{"formula": "cubic C(100)/cubic TaRuSb(110) heterojunction", "xc": "ML-r2SCAN+rVV10 with HSE06 band edges", "conduction band lineup (C measured from TaRuSb) [eV]": 3.61}
{"formula": "Pnma NaMgF3(010) on Pna21 BeSiN2(010)", "xc": "ML-r2SCAN+rVV10 with HSE06 band edges", "conduction band lineup (NaMgF₃ measured from BeSiN₂) [eV]": -0.81}
{"formula": "orthorhombic AlO₂H(100)/trigonal SiO₂(101̄0) heterojunction, lattice match 4", "xc": "ML-r2SCAN+rVV10 with HSE06 band edges", "conduction band lineup (AlO₂H measured from SiO₂) [eV]": 0.61}
{"formula": "hexagonal K₃As(0001)/cubic InP(110) heterojunction", "xc": "ML-r2SCAN+rVV10 with HSE06 band edges", "conduction band lineup (K₃As measured from InP) [eV]": 0.20}
{"formula": "cubic BaO(100)/orthorhombic In₄Se₃(010) heterojunction, lattice match 2", "xc": "ML-r2SCAN+rVV10 with HSE06 band edges", "conduction band lineup (BaO measured from In₄Se₃) [eV]": 1.26}
{"formula": "P-3m1 MgCl2(0001) on I4/mmm Pr2O2Te(101), fit 2", "xc": "ML-r2SCAN+rVV10 with HSE06 band edges", "remark": "4f levels left out", "conduction band lineup (MgCl₂ measured from Pr₂O₂Te) [eV]": -1.27}
{"formula": "P4/nmm WO3(001) on Pnma SrH2(001)", "xc": "ML-r2SCAN+rVV10 with HSE06 band edges", "conduction band lineup (WO₃ measured from SrH₂) [eV]": -4.04}
{"formula": "trigonal SrMg₂As₂(101̄1)/tetragonal CuGaS₂(101) heterojunction", "xc": "ML-r2SCAN+rVV10 with HSE06 band edges", "conduction band lineup (SrMg₂As₂ measured from CuGaS₂) [eV]": 0.41}
{"formula": "cubic AlP(110)/cubic BP(100) heterojunction, lattice match 2", "xc": "ML-r2SCAN+rVV10 with HSE06 band edges", "conduction band lineup (AlP measured from BP) [eV]": -0.51}
{"formula": "Fm-3m CeO2(111) on Fm-3m SrCl2(111)", "xc": "ML-r2SCAN+rVV10 with HSE06 band edges", "conduction band lineup (CeO₂ measured from SrCl₂) [eV]": -2.88}
{"formula": "rhombohedral Bi₂Se₃(0001)/tetragonal NiF₂(110) heterojunction", "xc": "ML-r2SCAN+rVV10 with HSE06 band edges", "conduction band lineup (Bi₂Se₃ measured from NiF₂) [eV]": -2.56}
{"formula": "P2/c InNbO4(010) on I-42d CuInS2(101)", "xc": "ML-r2SCAN+rVV10 with HSE06 band edges", "conduction band lineup (InNbO₄ measured from CuInS₂) [eV]": 1.32}
{"formula": "triclinic HfZrO₄(101) [baddeleyite (-101)]/tetragonal SnO₂(100) heterojunction", "xc": "ML-r2SCAN+rVV10 with HSE06 band edges", "conduction band lineup (HfZrO₄ measured from SnO₂) [eV]": 3.20}
{"formula": "orthorhombic BaCu₂Se₂(101)/cubic AlP(110) heterojunction", "xc": "ML-r2SCAN+rVV10 with HSE06 band edges", "conduction band lineup (BaCu₂Se₂ measured from AlP) [eV]": 0.14}
{"formula": "trigonal La₂O₃(011̄1)/rhombohedral MgTiO₃(101̄4) heterojunction", "xc": "ML-r2SCAN+rVV10 with HSE06 band edges", "conduction band lineup (La₂O₃ measured from MgTiO₃) [eV]": 1.22}
{"formula": "hexagonal WS₂(0001)/hexagonal CdS(112̄0) heterojunction", "xc": "ML-r2SCAN+rVV10 with HSE06 band edges", "conduction band lineup (WS₂ measured from CdS) [eV]": 0.37}
{"formula": "Cmc21 Ge2ON2(110) on P-43m Cu3TaSe4(110), fit 2", "xc": "ML-r2SCAN+rVV10 with HSE06 band edges", "conduction band lineup (Ge₂ON₂ measured from Cu₃TaSe₄) [eV]": 0.23}
{"formula": "cubic ZnSe(110)/rhombohedral Al₄C₃(0001) heterojunction", "xc": "ML-r2SCAN+rVV10 with HSE06 band edges", "conduction band lineup (ZnSe measured from Al₄C₃) [eV]": -0.63}
{"formula": "orthorhombic BiVO₄(010)/orthorhombic SrCO₃(101) heterojunction", "xc": "ML-r2SCAN+rVV10 with HSE06 band edges", "conduction band lineup (BiVO₄ measured from SrCO₃) [eV]": -3.25}
{"formula": "monoclinic HfS₃(001)/tetragonal MgF₂(100) heterojunction", "xc": "ML-r2SCAN+rVV10 with HSE06 band edges", "conduction band lineup (HfS₃ measured from MgF₂) [eV]": -2.68}
{"formula": "tetragonal AgInS₂(101)/cubic Cs₂TeCl₆(110) heterojunction", "xc": "ML-r2SCAN+rVV10 with HSE06 band edges", "conduction band lineup (AgInS₂ measured from Cs₂TeCl₆) [eV]": -0.17}
{"formula": "rhombohedral NdAlO₃(101̄4)/cubic Si(111) heterojunction, lattice match 2", "xc": "ML-r2SCAN+rVV10 with HSE06 band edges", "remark": "4f levels left out", "conduction band lineup (NdAlO₃ measured from Si) [eV]": 0.44}
{"formula": "tetragonal BiOBr(001)/orthorhombic InPO₄(011) heterojunction", "xc": "ML-r2SCAN+rVV10 with HSE06 band edges", "conduction band lineup (BiOBr measured from InPO₄) [eV]": -1.06}
{"formula": "Cmcm BaZnOS(010) on P-421m AgYTe2(001)", "xc": "ML-r2SCAN+rVV10 with HSE06 band edges", "conduction band lineup (BaZnOS measured from AgYTe₂) [eV]": 0.39}
{"formula": "rhombohedral YOF(0001)/trigonal La₂O₂Se(0001) heterojunction, lattice match 2", "xc": "ML-r2SCAN+rVV10 with HSE06 band edges", "conduction band lineup (YOF measured from La₂O₂Se) [eV]": 1.13}
{"formula": "cubic GaSb(100)/cubic SrTiO₃(110) heterojunction", "xc": "ML-r2SCAN+rVV10 with HSE06 band edges", "conduction band lineup (GaSb measured from SrTiO₃) [eV]": 0.63}
{"formula": "HfO₂(100) [Pca2₁]/monoclinic BiVO₄(111̄) heterojunction, lattice match 2", "xc": "ML-r2SCAN+rVV10 with HSE06 band edges", "conduction band lineup (HfO₂ measured from BiVO₄) [eV]": 1.89}
{"formula": "trigonal SrMg₂As₂(0001)/orthorhombic Rb₂S₅(001) heterojunction", "xc": "ML-r2SCAN+rVV10 with HSE06 band edges", "conduction band lineup (SrMg₂As₂ measured from Rb₂S₅) [eV]": 0.65}
{"formula": "rhombohedral Bi₂Te₃(0001)/cubic InP(110) heterojunction", "xc": "ML-r2SCAN+rVV10 with HSE06 band edges", "conduction band lineup (Bi₂Te₃ measured from InP) [eV]": -1.21}
{"formula": "trigonal ZrSe₂(0001)/cubic AlSb(111)A heterojunction, lattice match 2", "xc": "ML-r2SCAN+rVV10 with HSE06 band edges", "conduction band lineup (ZrSe₂ measured from AlSb) [eV]": -0.94}
{"formula": "rhombohedral RbSmS₂(112̄0)/rhombohedral RbYS₂(112̄0) heterojunction", "xc": "ML-r2SCAN+rVV10 with HSE06 band edges", "remark": "4f levels left out", "conduction band lineup (RbSmS₂ measured from RbYS₂) [eV]": -0.10}
{"formula": "tetragonal Cs₂HgO₂(110)/monoclinic ZnV₂O₆(001) heterojunction", "xc": "ML-r2SCAN+rVV10 with HSE06 band edges", "conduction band lineup (Cs₂HgO₂ measured from ZnV₂O₆) [eV]": 0.70}